Surrogate-model predictions

palladium monosilicide (011) (MnP type)/cerium(001) interface | ML-r2SCAN+rVV10 (remark: this method has passed no lab check, and failed one on pairs that react) | W_sep: 3.14 J m-2
pyrochlore bismuth ruthenate (100)/C15 MgCu2(100) interface | ML-r2SCAN+rVV10 | W_sep: 3.29 J m-2
tetragonal copper dialuminide (110)/CsCl-type SmRh(111) interface | ML-r2SCAN+rVV10 | W_sep: 3.71 J m-2
double perovskite tricalcium tungstate (010)/cubic cesium chloride (110) interface | ML-r2SCAN+rVV10 | W_sep: 0.81 J m-2
cubic HfW2(100)/orthorhombic bismuth oxysulfide (110) interface | ML-r2SCAN+rVV10 (remark: this method failed a lab check: work of separation) | W_sep: 2.9 J m-2
Im-3m Ta(100) on P4/mmm Sr2Nb5O9(001) | ML-r2SCAN+rVV10 | W_sep: 2.38 J m-2
Pm-3m BaSnO3(110) on Pm-3m RbAu(110) | ML-r2SCAN+rVV10 | W_sep: 1.06 J m-2
Al3Sc(111) on GeO2(110) (rutile structure) | ML-r2SCAN+rVV10 (remark: this method failed a lab check: a work of adhesion's change between two substrates) | W_sep: 1.8 J m-2
cubic trivanadium silicide (110)/cubic MgAu(100) interface | ML-r2SCAN+rVV10 | W_sep: 3.36 J m-2
Fm-3m Co2MnGe(110) on Fm-3m PtIn2(111) | ML-r2SCAN+rVV10 | W_sep: 2.16 J m-2
hexagonal manganese arsenide (10-10)/cubic cobalt aluminate (100) interface | ML-r2SCAN+rVV10 (remark: this method failed a lab check: work of separation) | W_sep: 1.57 J m-2
cubic potassium magnesium fluoride (100)/cubic gallium antimonide (100) interface | ML-r2SCAN+rVV10 | W_sep: 0.32 J m-2